None of the values below was calculated or measured; each is a machine-learned estimate of what the named method would yield. Some random noise has been added.

With exchange and correlation described by estimated r²SCAN, the work of separation after relaxation for an overlayer of Au(001) on In2O3(110) (bixbyite structure) with C at a coverage of 1.11 ML at the buried interface (remark: not checked against measurements) is about 0.5 J m⁻².
Here the relaxed work of separation (cost per unit area of detaching the film, with the impurity on the more favourable face) for the CuAu(101)/MoO2(-101) (tugarinovite structure) junction incorporating B at an areal density of 2.8 nm^-2 (remark: not checked against measurements) is given by estimated r²SCAN as 0.8 J m⁻².
The entry for NiAl(110) on LaAlO3(10-10) (rhombohedral perovskite structure) with O at an areal density of 4.3 nm^-2 trapped beneath the film (remark: this method failed a lab check: a work of adhesion's change between two substrates) records the estimated r2SCAN+rVV10 interfacial work of separation as about 1.1 J m⁻².
In estimated r²SCAN, the relaxed interfacial work of separation associated with the Pt(111)/GeO2(110) (rutile structure) junction incorporating Al at 3/4 monolayer coverage (remark: not checked against measurements) is 1.27 J m⁻².
